Output of a DFT surrogate for known or invented materials

amorphous Te32Pb25La25Si18 oxide by ML-r²SCAN+rVV10 (remark: a learned potential made the glass) → volumetric mass density 5.9 g/cm^3
a-TiGaTe (atomic ratio Ti:Ga:Te = 34:9:57) by ML-r²SCAN+rVV10 (remark: a learned potential made the glass) → volumetric mass density 5.2 g/cm^3
a-AsSb (atomic ratio As:Sb = 94:6) by ML-r²SCAN+rVV10 (remark: a learned potential made the glass) → volumetric mass density 4.9 g/cm^3
a-GeAsSb (atomic ratio Ge:As:Sb = 45:4:51) by ML-r²SCAN+rVV10 (remark: a learned potential made the glass) → volumetric mass density 5.8 g/cm^3
TiNiAl amorphous alloy (atomic ratio Ti:Ni:Al = 60:28:12) by ML-r²SCAN (remark: a learned potential made the glass) → volumetric mass density 5.4 g/cm^3
a-Si–Al–O–N (35.7 at.% Si, 4.4 at.% Al, 24 at.% O and 36 at.% N) by ML-r²SCAN+rVV10 (remark: a learned potential made the glass) → volumetric mass density 2.9 g/cm^3
amorphous Sb25Te63Se12 by ML-r²SCAN+rVV10 (remark: a learned potential made the glass) → volumetric mass density 5.8 g/cm^3
a-Sn–P–O (17.4 at.% Sn, 13.7 at.% P and 68.9 at.% O) by ML-r²SCAN+rVV10 (remark: a learned potential made the glass) → volumetric mass density 4.6 g/cm^3
a-In–Sn–Hf–O (13.1 at.% In, 12.1 at.% Sn, 10.3 at.% Hf and 64.5 at.% O) by ML-r²SCAN+rVV10 (remark: a learned potential made the glass) → volumetric mass density 7.5 g/cm^3
amorphous Ta78Y15Zr5Si2 oxide by ML-r²SCAN+rVV10 (remark: a learned potential made the glass) → volumetric mass density 7.2 g/cm^3
amorphous Sn64Zr24In12 oxide by ML-r²SCAN+rVV10 (remark: a learned potential made the glass) → volumetric mass density 6.3 g/cm^3
amorphous La63Hf30Te7 oxide by ML-r²SCAN+rVV10 (remark: a learned potential made the glass) → volumetric mass density 7.0 g/cm^3
FeCoCrB amorphous alloy (atomic ratio Fe:Co:Cr:B = 63:11:6:20) by ML-r²SCAN (remark: a learned potential made the glass) → volumetric mass density 7.4 g/cm^3
amorphous Ge49Si25Sn26 oxide by ML-r²SCAN+rVV10 (remark: a learned potential made the glass) → volumetric mass density 4.0 g/cm^3
a-Ti–Hf–Ca–O (14.5 at.% Ti, 12.7 at.% Hf, 9.1 at.% Ca and 63.6 at.% O) by ML-r²SCAN+rVV10 (remark: a learned potential made the glass) → volumetric mass density 5.7 g/cm^3
a-NbInGeSe (atomic ratio Nb:In:Ge:Se = 33:24:29:14) by ML-r²SCAN+rVV10 (remark: a learned potential made the glass) → volumetric mass density 6.9 g/cm^3
a-Al–B–Si–O (20.7 at.% Al, 13.7 at.% B, 4.7 at.% Si and 60.9 at.% O) by ML-r²SCAN+rVV10 (remark: a learned potential made the glass) → volumetric mass density 2.6 g/cm^3
a-FeTe (atomic ratio Fe:Te = 35:65) by ML-r²SCAN+rVV10 (remark: a learned potential made the glass) → volumetric mass density 5.8 g/cm^3
amorphous Nb55Mg35Lu10 oxide by ML-r²SCAN+rVV10 (remark: a learned potential made the glass) → volumetric mass density 4.9 g/cm^3
a-Sr–Hf–Si–Zr–O (15.4 at.% Sr, 12.3 at.% Hf, 6.9 at.% Si, 3.8 at.% Zr and 61.5 at.% O) by ML-r²SCAN+rVV10 (remark: a learned potential made the glass) → volumetric mass density 5.7 g/cm^3
a-YSe (atomic ratio Y:Se = 54:46) by ML-r²SCAN+rVV10 (remark: a learned potential made the glass) → volumetric mass density 5.1 g/cm^3
a-Si–Al–O–N (33.8 at.% Si, 1.8 at.% Al, 52.8 at.% O and 11.6 at.% N) by ML-r²SCAN+rVV10 (remark: a learned potential made the glass) → volumetric mass density 2.4 g/cm^3
a-FeTeSeS (atomic ratio Fe:Te:Se:S = 27:14:46:13) by ML-r²SCAN+rVV10 (remark: a learned potential made the glass) → volumetric mass density 4.8 g/cm^3
a-La–Si–P–Ca–O (15.6 at.% La, 12.7 at.% Si, 4.7 at.% P, 3.3 at.% Ca and 63.8 at.% O) by ML-r²SCAN+rVV10 (remark: a learned potential made the glass) → volumetric mass density 4.5 g/cm^3